Surrogate-model predictions

Crystal  Method  Remark  Work of separation [J/m²]
C2/m Ni3Sn4(001) on Im-3m Na(100)  ML-predicted r2SCAN+rVV10  -  1
GeS (001) on SrIn2P2 (0001)  ML-predicted r2SCAN+rVV10  -  0.9
YZn (100) on ZnF2 (100)  ML-predicted r2SCAN+rVV10  this method failed a lab check: work of separation  2.8
Pnma SrSnO3(010) on Fm-3m BaO(100)  ML-predicted r2SCAN+rVV10  -  2.7